Properties predicted by machine learning for possibly hypothetical materials:

[ML-r2SCAN] Cu host with O solute at T = 700 K: ΔG_seg (bulk → GB) = -0.82 eV
[ML-r2SCAN] Mo host with Cd solute at T = 650 K: ΔG_seg (bulk → GB) = -1.00 eV
[ML-r2SCAN] Cu host with Au solute at T = 900 K: ΔG_seg (bulk → GB) = -0.32 eV
[ML-r2SCAN] Rh host with H solute at T = 900 K: ΔG_seg (bulk → GB) = -0.36 eV
[ML-r2SCAN] Cu host with Au solute at T = 550 K: ΔG_seg (bulk → GB) = -0.33 eV
[ML-r2SCAN] Pd host with C solute at T = 650 K: ΔG_seg (bulk → GB) = -0.24 eV
[ML-r2SCAN] W host with S solute at T = 400 K: ΔG_seg (bulk → GB) = -2.93 eV
[ML-r2SCAN] Ti host with K solute at T = 400 K: ΔG_seg (bulk → GB) = -0.59 eV
[ML-r2SCAN] Cu host with N solute at T = 450 K: ΔG_seg (bulk → GB) = -0.66 eV
[ML-r2SCAN] Al host with As solute at T = 800 K: ΔG_seg (bulk → GB) = -0.46 eV
[ML-r2SCAN] Ni host with F solute at T = 750 K: ΔG_seg (bulk → GB) = -1.43 eV
[ML-r2SCAN] Au host with S solute at T = 700 K: ΔG_seg (bulk → GB) = -0.66 eV
[ML-r2SCAN] Pb in Ti at 500 K: ΔG_seg (bulk → GB) = -0.35 eV
[ML-r2SCAN] Pt host with Bi solute at T = 550 K: ΔG_seg (bulk → GB) = -0.72 eV
[ML-r2SCAN] Ni host with Mn solute at T = 800 K: ΔG_seg (bulk → GB) = -0.21 eV
[ML-r2SCAN] Rh host with B solute at T = 600 K: ΔG_seg (bulk → GB) = -1.18 eV
[ML-r2SCAN] Ta host with F solute at T = 650 K: ΔG_seg (bulk → GB) = -1.42 eV
[ML-r2SCAN] Co host with Hg solute at T = 500 K: ΔG_seg (bulk → GB) = -0.72 eV
[ML-r2SCAN] Sc in Au at 600 K: ΔG_seg (bulk → GB) = -0.16 eV
[ML-r2SCAN] Sc in hcp Co at 400 K: ΔG_seg (bulk → GB) = -0.76 eV
[ML-r2SCAN] Ta host with Mn solute at T = 650 K: ΔG_seg (bulk → GB) = -0.70 eV
[ML-r2SCAN] Bi in Ag at 750 K: ΔG_seg (bulk → GB) = -0.31 eV
[ML-r2SCAN] W host with Hf solute at T = 600 K: ΔG_seg (bulk → GB) = -0.66 eV
[ML-r2SCAN] Al host with Zn solute at T = 800 K: ΔG_seg (bulk → GB) = -0.16 eV